At the ML-r2SCAN+rVV10 and r2SCAN level, monoclinic Al2ZnBr8 in C2/m shows a sum of IR intensities of 1619 km/mol.